Estimates from a network trained on simulations for real and hypothetical materials (not calculations):

1. tetragonal MgGe₄Te₅ (No. 79), (130)-oriented surface: ML-r²SCAN+rVV10 ionization energy 4.80 eV
2. neodymium gallium garnet (Nd₃Ga₅O₁₂), (110)-oriented surface: ML-DFT (r2SCAN) (remark: 4f levels left out) ionization energy 5.93 eV
3. cubic Ra₂ZrTiO₆ (No. 225), (211)-oriented surface: ML-DFT (r2SCAN) ionization energy 5.73 eV
4. monoclinic HBeAlS₃ (No. 14), (010)-oriented surface: ML-DFT (r2SCAN) ionization energy 6.56 eV
5. orthorhombic RaBiO₂Br (No. 63), (010)-oriented surface: ML-DFT (r2SCAN) ionization energy 6.00 eV
6. trigonal ScAl₂P₃ (No. 156), (20-21)-oriented surface: ML-DFT (r2SCAN) ionization energy 5.44 eV
7. BaMoN3 (P21/c), (10-2) surface: ML-DFT (r2SCAN) ionization energy 3.40 eV
8. monoclinic InAl₂Te₃ (No. 12), (001)-oriented surface: ML-r²SCAN+rVV10 ionization energy 5.28 eV
9. monoclinic Y₂Ge₂O₇ (No. 11), (001)-oriented surface: ML-r²SCAN+rVV10 ionization energy 6.63 eV
10. tetragonal Ca₂ZrO₄ (No. 122), (101)-oriented surface: ML-DFT (r2SCAN) ionization energy 4.93 eV
11. orthorhombic Rb₂PtSe₂ (No. 71), (011)-oriented surface: ML-r²SCAN+rVV10 ionization energy 2.98 eV
12. CsGe4Te9Pb2Au (P21), (101) surface: ML-r²SCAN+rVV10 ionization energy 4.74 eV
13. CdAlSbPo (Pmn21), (010) surface: ML-DFT (r2SCAN) ionization energy 4.74 eV
14. tetragonal AgCd₂GaTe₄ (No. 121), (101)-oriented surface: ML-r²SCAN+rVV10 ionization energy 5.35 eV
15. orthorhombic CaSb₂O₅(OH)₂ (No. 38), (010)-oriented surface: ML-r²SCAN+rVV10 ionization energy 6.91 eV
16. rhombohedral Na₃PO₃Se (No. 161), (11-20)-oriented surface: ML-DFT (r2SCAN) ionization energy 4.35 eV
17. GeAl2Te4 (P4/nbm), (100) surface: ML-r²SCAN+rVV10 ionization energy 5.47 eV
18. SiSn2GeSe8 (P21), (001) surface: ML-r²SCAN+D4 ionization energy 6.03 eV
19. NaAg3WO5 (P-1), (010) surface: ML-DFT (r2SCAN) ionization energy 5.26 eV
20. triclinic Sr₃IrO₆ (No. 1), (10-1)-oriented surface: ML-DFT (r2SCAN) ionization energy 3.74 eV
21. rhombohedral ordered Ba₀.₆Sr₀.₄Cl₂ (No. 166), (11-23)-oriented surface: ML-r²SCAN+rVV10 ionization energy 7.23 eV
22. MgBaO2 (I-42d), (110) surface: ML-DFT (r2SCAN) ionization energy 3.80 eV
23. monoclinic Bi₂Zn₈Te₅ (No. 5), (30-1)-oriented surface: ML-r²SCAN+rVV10 ionization energy 4.90 eV
24. orthorhombic Ga₂Sb₂HF (No. 31), (120)-oriented surface: ML-r²SCAN+rVV10 ionization energy 5.22 eV
25. orthorhombic Er(SeO₃)Cl (No. 62), (001)-oriented surface: ML-DFT (r2SCAN) (remark: 4f levels left out) ionization energy 7.25 eV
26. trigonal NiP₂O₆ (No. 162), (0001)-oriented surface: ML-DFT (r2SCAN) ionization energy 6.46 eV
27. orthorhombic Be₂SrS₃ (No. 44), (100)-oriented surface: ML-r²SCAN+rVV10 ionization energy 5.62 eV
28. MnO (Fm-3m), (110) surface: ML-DFT (r2SCAN) ionization energy 3.93 eV
29. orthorhombic Y₃AsO₆ (No. 36), (001)-oriented surface: ML-DFT (r2SCAN) ionization energy 5.08 eV
30. monoclinic Al(NH₃)₂I₃ (No. 12), (110)-oriented surface: ML-DFT (r2SCAN) ionization energy 5.90 eV
31. rhombohedral Sr₃(SbO₄)₂ (No. 166), (10-14)-oriented surface: ML-DFT (r2SCAN) ionization energy 6.45 eV
32. monoclinic LiB₃O₅ (No. 4), (10-1)-oriented surface: ML-DFT (r2SCAN) ionization energy 7.06 eV